tetragonal HgBaBr4 in #88, at T = 300 K | ML-r2SCAN+rVV10 | phonon frequency below which 90% of the heat is carried: 67.3 cm⁻¹
ZnIn2SnAs4 in I-42m, at 300 K | ML-r2SCAN+rVV10 | phonon frequency below which 90% of the heat is carried: 83 cm⁻¹
orthorhombic NbCoSr4O8 in #65, at T = 300 K | ML-r2SCAN+U | phonon frequency below which 90% of the heat is carried: 274 cm⁻¹
Ba15In3Ga2N15 in Cm, at 300 K | ML-r²SCAN | phonon frequency below which 90% of the heat is carried: 141 cm⁻¹
monoclinic MoMnSr2O6, at T = 300 K | ML-r2SCAN+U | phonon frequency below which 90% of the heat is carried: 231 cm⁻¹
monoclinic Sr2GeSi3O10 in #4, at T = 300 K | ML-r²SCAN | phonon frequency below which 90% of the heat is carried: 301 cm⁻¹
orthorhombic C15H14N2 in #43, at T = 300 K | ML-r²SCAN | phonon frequency below which 90% of the heat is carried: 128 cm⁻¹
monoclinic SrBa2Te3 in #7, at T = 300 K | ML-r2SCAN+rVV10 | phonon frequency below which 90% of the heat is carried: 80 cm⁻¹
orthorhombic caesium difluorophosphate (CsPO2F2) in #62, at T = 300 K | ML-r²SCAN | phonon frequency below which 90% of the heat is carried: 178 cm⁻¹
triclinic Cu2Cd3Rb3Cl11 in #1, at T = 300 K | ML-r2SCAN+rVV10 | phonon frequency below which 90% of the heat is carried: 63.8 cm⁻¹
double perovskite UNiSr2O6, at T = 300 K | ML-r2SCAN+U | phonon frequency below which 90% of the heat is carried: 260 cm⁻¹
monoclinic BiNpO4 in #15, at T = 300 K | ML-r²SCAN | phonon frequency below which 90% of the heat is carried: 340 cm⁻¹